Estimates for ideal, clean interfaces

1. Ti(0001) on YF3(111) (β-YF3 structure): estimated r2SCAN+rVV10 (remark: this method failed a lab check: a work of adhesion's change between two substrates) ideal work of separation 1.3 J/m²
2. film of Ce(111) on AlF3(01−12): estimated r2SCAN+rVV10 (remark: this method failed a lab check: a work of adhesion's change between two substrates) ideal work of separation 1.1 J/m²
3. WC(10-11) [P-6m2] on a Cu2HgSiSe4(010) [Pmn21] substrate: estimated r2SCAN+rVV10 (remark: this method failed a lab check: work of separation) ideal work of separation 1.8 J/m²
4. LiF(100) [Fm-3m] on a KPrS2(10-14) [R-3m] substrate: estimated r2SCAN+rVV10 ideal work of separation 0.4 J/m²
5. Re(0001) on ZnTiO3(10−14) (ilmenite structure): estimated r2SCAN+rVV10 (remark: this method failed a lab check: a work of adhesion's change between two substrates) ideal work of separation 1.7 J/m²
6. R-3m CaGa2As2(10-14) on Pnma TlAgTe(100): estimated r2SCAN+rVV10 ideal work of separation 0.6 J/m²
7. R-3c InF3(01-12) on R-3m Sr3V2O8(0001): estimated r2SCAN+rVV10 ideal work of separation 0.7 J/m²
8. CuSe2(010) [Pnnm] on a CdS(110) [F-43m] substrate: estimated r2SCAN+rVV10 (remark: this method failed a lab check: work of separation) ideal work of separation 0.3 J/m²
9. LaZn5(0001) [P6/mmm] on a LaAlO3(10-11) [R-3c] substrate: estimated r2SCAN+rVV10 (remark: this method failed a lab check: work of separation) ideal work of separation 1.3 J/m²
10. P42/mnm CrO2(110) on Im-3m Nb(110): estimated r2SCAN+rVV10 ideal work of separation 3.9 J/m²
11. Pa(101) [I4/mmm] on a Pt2B(10-10) [P63/mmc] substrate: estimated r2SCAN+rVV10 ideal work of separation 4.8 J/m²
12. CrSb(0001) [P63/mmc] on a MoSi2(001) [I4/mmm] substrate: estimated r2SCAN+rVV10 ideal work of separation 2.5 J/m²